Properties predicted by machine learning:

ML-r2SCAN gives a dilute S impurity in fcc Rh an enthalpy of dissolution of the solute from its elemental form of 1.07 eV.
an ML model of the study of adsorption in HSE06 (starting from r²SCAN's structures) gives the (021) surface of orthorhombic Hf₃RbN₄ (Cmmm) a DFT-HSE06 adsorption energy of atomic hydrogen of -0.47 eV.
ML-r²SCAN+U+rVV10 gives trigonal CoMnYCsI₈ (P312) (temperature: 300 K) a phonon thermal conductivity of the isotopically pure crystal of 0.40 W m⁻¹ K⁻¹.
ML-r²SCAN+rVV10 predicts that Pmn2₁ Te₂SO₇(010) on a Cmcm TiGe₂(010) substrate (remark: this method failed a lab check) has a separation work of 0.82 J/m2.
ML-r2SCAN gives FrTbAsH7 (Pbcn) a hole effective mass mp* of 1.65 m₀.
ML-r²SCAN+rVV10 with HSE06 band edges predicts that Pna21 MgSiN2(010) on P-3m1 MgI2(0001) has a valence band offset Ev(MgSiN₂) − Ev(MgI₂) of 0.38 eV.
ML-r²SCAN+rVV10 with HSE06 band edges gives Pnma SrRuO₃(100) on a P4₂/mmc PtS(101) substrate (remark: this method failed a lab check) a Schottky barrier height for electrons of 0.88 eV.
ML-r2SCAN predicts that monoclinic Nb₄FeNiS₁₂ (P2/m) has a predicted band gap Eg of 0.00 eV.
ML-r²SCAN+rVV10 predicts that amorphous 60.1TiO₂-29.4Nb₂O₅-10.5Sc₂O₃ (mol%) (remark: a learned potential made the glass) has a dens. of 4.26 g cm⁻³.
ML-r²SCAN+rVV10 with HSE06 band edges gives the R3̄m RbLaO₂(101̄4)/P6₃/mmc BaAgSb(0001) interface, lattice match 2 a valence band offset Ev(RbLaO₂) − Ev(BaAgSb) of -3.58 eV.
ML-r2SCAN predicts that hexagonal Cr₆Cu₃Si₆Ni₃Ru₂ (P6̄m2) has a predicted band gap Eg of 0.00 eV.
ML-r²SCAN+rVV10 predicts that the (010) surface of orthorhombic NaKSiF₆ (Pnma) has an ionization energy of 8.54 eV.
ML-HSE06 with spin-orbit coupling gives monoclinic Ag₃CsTe₂ (C2/m) a predicted band gap Eg of 0.91 eV.
ML-HSE06 + SOC gives In₀.₂₅Ga₀.₇₅As/In₀.₅₆₂₅Ga₀.₄₃₇₅As, pseudomorphic on In₀.₂₅Ga₀.₇₅As(001) (remark: this method failed a lab check) a conduction band offset Ec(In₀.₅₆₂₅Ga₀.₄₃₇₅As) − Ec(In₀.₂₅Ga₀.₇₅As) of -0.13 eV.
ML-r2SCAN gives tetragonal Bi₂PrB₂ (I4/mmm) a modulus of rigidity (G) of 17.2 GPa.
ML-r²SCAN+rVV10 gives W24N47H (C2) a bulk modulus B of 100 GPa.